Output of a DFT surrogate for real and hypothetical materials

a KMo6Cl13(100) slab [#2] was studied in ML-r2SCAN+U+rVV10, where its surface energy equals 0.17 J/m2.
an InPr2Y3(10-11) slab [#164] was studied in ML-r2SCAN+rVV10, where its surface energy equals 1.14 J/m2.
Within ML-DFT-r2SCAN, the (001) surface of La6MoO12 [P21] is found to have a surface energy of 0.78 J/m2.
a NbW2CoFe3(001) slab [#63] was studied in ML-DFT-r2SCAN, where its surface energy equals 2.77 J/m2.
Within ML-r2SCAN+rVV10, a LaScO2(0001) slab [#166] is found to have a surface energy of 1.31 J/m2.
Within ML-r2SCAN+rVV10, a Zr2SnC(10-11) slab [#194] is found to have a surface energy of 1.98 J/m2.
Within ML-DFT-r2SCAN, the (310) surface of AuRhS2 [C2/c] is found to have a surface energy of 0.71 J/m2.
a RbSbO3(101) slab [#10] was studied in ML-DFT-r2SCAN, where its surface energy equals 0.47 J/m2.
Within ML-DFT-r2SCAN, a PdSSe(100) slab [#198] is found to have a surface energy of 0.30 J/m2.
Within ML-r2SCAN+D4, a Ta4S3Br5(001) slab [#1] is found to have a surface energy of 0.14 J/m2.
Within ML-DFT-r2SCAN, a MgCo2Sn4(0001) slab [#166] is found to have a surface energy of 0.69 J/m2.
a Ba3Sn8Bi(11-22) slab [#156] was studied in ML-DFT-r2SCAN, where its surface energy equals 0.42 J/m2.